Estimated by a model fitted to DFT

Q: What does ML-predicted HSE06 give for Pd substituting for Si and one Li atom in an interstitial position on neighbouring sites in Si-I?
A: The Fermi-level-dependent binding energy at the valence band's top is -0.09 eV.

Task: estimate the surrogate HSE06 result for the As_O-Nb_Ge pair in quartz-type GeO2.
Answer: reaction energy gain for As_O(+1) + Nb_Ge(+1) → As_O–Nb_Ge(+2) -0.18 eV

Q: What does ML-predicted HSE06 give for the C_Al-P_N complex in wurtzite AlN (P63mc)?
A: The binding energy of the complex formed via C_Al(+2) + P_N(+2) → C_Al–P_N(+4) is 1.88 eV.

Task: estimate the estimated HSE06 result for a single Li atom replacing Sn as a nearest neighbour of one F atom in an interstitial position in rutile SnO2 (P42/mnm).
Answer: neutral-state association energy 1.7 eV

Q: What does surrogate HSE06 give for the Ge_Ca-Nb_Ca pair in cubic CaF2?
A: The charge-conserving binding energy for Ge_Ca(+2) + Nb_Ca(+1) → Ge_Ca–Nb_Ca(+3) is -0.04 eV.

Q: What does estimated HSE06 give for a single H interstitial in the first coordination shell of the K interstitial in β-Si3N4 (P63/m)?
A: The binding energy associated with H_i(+1) + K_i(+1) → H_i–K_i(+2) is -0.47 eV.

Task: estimate the surrogate HSE06 result for an extra, interstitial F atom beside Mg at a Si site in 4H-SiC.
Answer: pair binding energy (Mg_Si(-2) + F_i(-1) → Mg_Si–F_i(-3)) -0.52 eV

Q: What does ML-HSE06 give for C on Al's site next to interstitial Mn in α-Al2O3?
A: The neutral binding energy is 4.34 eV.

Task: estimate the ML-estimated HSE06 result for Ge replacing an In atom paired with Si replacing an O atom in bixbyite In2O3.
Answer: binding energy (positive if they attract) (between neutral defects) 1.69 eV

Task: estimate the surrogate HSE06 result for an empty Be lattice site and the Ti_Be substitutional defect side by side in wurtzite BeO.
Answer: pair binding energy for a Fermi level at the valence band's top -0.52 eV

Q: What does surrogate HSE06 give for Ga in place of one O atom next to a Zn atom occupying a Zr site in Hf0.5Zr0.5O2 in hafnia's polar orthorhombic form, with Hf and Zr in alternate (001) planes?
A: The binding energy of the complex formed via Ga_O(+5) + Zn_Zr(-2) → Ga_O–Zn_Zr(+3) is 3.65 eV.

Q: What does estimated HSE06 give for Be on Zr's site next to Y on Zr's site in monoclinic ZrO2 (P21/c)?
A: The complex binding energy, Be_Zr(-2) + Y_Zr(-1) → Be_Zr–Y_Zr(-3) is -0.05 eV.

Q: What does ML-HSE06 give for the Mn_i-N_i pair in m-HfO2?
A: The binding energy associated with Mn_i(+4) + N_i(+2) → Mn_i–N_i(+6) is -1.36 eV.

Q: What does ML-predicted HSE06 give for Fe on Ti's site next to a vacancy of O in anatase TiO2?
A: The binding energy of the +1 complex is 0.33 eV.

Task: estimate the estimated HSE06 result for a complex of substitutional Si on the As sublattice and Ti on the B site in zinc-blende BAs.
Answer: binding energy of the neutral pair 1.73 eV

Task: estimate the ML-HSE06 result for Nb on the Ga site next to a Ga vacancy in wurtzite GaN.
Answer: binding energy (positive if they attract) (Nb_Ga(+2) + v_Ga(0) → Nb_Ga–v_Ga(+2)) 0.88 eV

Task: estimate the surrogate HSE06 result for the 1NN complex of one Li atom in an interstitial position with one Al atom in place of a host Si atom in low quartz (SiO2).
Answer: defect-pair binding energy for Al_Si(0) + Li_i(+1) → Al_Si–Li_i(+1) 0.27 eV

Task: estimate the surrogate HSE06 result for an extra, interstitial H atom paired with an extra, interstitial N atom in beta-Ga2O3 (C2/m).
Answer: binding energy, neutral complex from neutral partners 2.8 eV

Q: What does surrogate HSE06 give for the nearest-neighbour configuration of C substituting for O and substitutional Fe on the Ti site in tetragonal SrTiO3?
A: The complex binding energy, C_O(-1) + Fe_Ti(-1) → C_O–Fe_Ti(-2) is 0.25 eV.

Q: What does estimated HSE06 give for the Si_Y-Zn_Y complex in C-type Y2O3?
A: The binding energy (positive if they attract) (Si_Y(-1) + Zn_Y(-1) → Si_Y–Zn_Y(-2)) is 0.46 eV.

Q: What does ML-estimated HSE06 give for the first-neighbour pair formed by substitutional Sc on the B site and the Ti-on-B substitution in h-BN (P63/mmc)?
A: The binding energy at E_F = the valence band's top is 0.37 eV.

Q: What does ML-predicted HSE06 give for Sn substituting for Zn and Li at an interstitial site on neighbouring sites in wurtzite ZnO (P63mc)?
A: The fixed-charge binding energy (q = +1) is 0.06 eV.

Task: estimate the surrogate HSE06 result for a vacancy left by a missing Te atom next to Nb occupying one Cd site in zinc-blende CdTe.
Answer: binding energy (positive if they attract) (Nb_Cd(+1) + v_Te(+2) → Nb_Cd–v_Te(+3)) -0.51 eV

Task: estimate the ML-estimated HSE06 result for a beryllium atom occupying a zinc site next to substitutional potassium on the gallium sublattice in InGaZnO4 (P2/m) (an ordered alloy).
Answer: binding energy (Fermi level at the valence band's top) 0.71 eV

Q: What does estimated HSE06 give for a lanthanum atom occupying a tungsten site next to a Mg_W substitution in 2H-WS2?
A: The charge-conserving binding energy for La_W(+1) + Mg_W(0) → La_W–Mg_W(+1) is 1.85 eV.

Task: estimate the surrogate HSE06 result for the B_Si-Na_i pair in zinc-blende SiGe (F-43m) (an ordered alloy).
Answer: neutral complex dissociation energy 1.44 eV

Q: What does ML-estimated HSE06 give for Bi on Ge's site next to interstitial Mn in diamond-cubic Ge?
A: The Fermi-level-dependent binding energy at mid-gap is -0.07 eV.

Task: estimate the ML-estimated HSE06 result for a K_Sn substitution next to a Mn_i interstitial in litharge-type SnO.
Answer: equilibrium binding energy at mid-gap 0.8 eV

Q: What does ML-estimated HSE06 give for a nearest-neighbor pair of interstitial cobalt and a Zn_W substitution in 2H-WSe2?
A: The reaction energy gain for Zn_W(-3) + Co_i(+1) → Zn_W–Co_i(-2) is 1.49 eV.

Task: estimate the ML-HSE06 result for a single Y atom replacing Ga next to a single Sb atom replacing Ga in zinc-blende GaSb (F-43m).
Answer: complex binding energy, Sb_Ga(+2) + Y_Ga(0) → Sb_Ga–Y_Ga(+2) 0.01 eV